Estimated by a model fitted to DFT

crystal & symmetry & system & functional & result \\
\hline
2H-WS$_2$ & P6$_3$/mmc & pair made of substitutional Al on the W site and a W monovacancy & ML-HSE06 & binding energy of the complex (Al$_{W}$ (q = -1) + V$_{W}$ (q = -1) → (Al$_{W}$–V$_{W}$) (q = -2), energy cost of separating the pair) 0.73 eV \\
hexagonal La$_2$O$_3$ & - & pair made of substitutional Ge on the La site and an interstitial Co atom & estimated HSE06 & binding energy of the complex (Ge$_{La}$ (q = +1) + Co$_{i}$ (q = +3) → (Ge$_{La}$–Co$_{i}$) (q = +4), energy cost of separating the pair) 0.39 eV \\
InGaZnO4 & P2/m & Ca on Zn's site next to interstitial Na, an ordered alloy & estimated HSE06 & binding energy of the complex (E$_F$ = E$_v$ + E$_g$/2, energy cost of separating the pair) 0.07 eV \\
diamond cubic Si & - & pair made of an interstitial Cl atom and an interstitial Co atom & ML-estimated HSE06 & binding energy of the complex (p-type limit, E$_F$ = E$_v$, energy cost of separating the pair) 0.01 eV \\
zinc-blende InP & F-43m & interstitial Ru (Ru$_{i}$) diffusion, charge state +2 & ML-predicted r2SCAN & migration barrier 1.32 eV \\
Si$_2$N$_2$O & Cmc2$_1$ & pair made of substitutional Sn on the Si site and an interstitial H atom & ML-HSE06 & binding energy of the complex (Sn$_{Si}$ (q = -2) + H$_{i}$ (q = -1) → (Sn$_{Si}$–H$_{i}$) (q = -3), energy cost of separating the pair) -0.81 eV \\
alpha-quartz GeO$_2$ & P3$_1$21 & pair made of substitutional Se on the O site and a Ge monovacancy & estimated HSE06 & binding energy of the complex (Se$_{O}$ (q = 0) + V$_{Ge}$ (q = -1) → (Se$_{O}$–V$_{Ge}$) (q = -1), energy cost of separating the pair) 4.57 eV \\
bulk 2H-WSe$_2$ & P6$_3$/mmc & interstitial F (F$_{i}$) diffusion, charge state +1 & ML-estimated r2SCAN & migration barrier 1.31 eV \\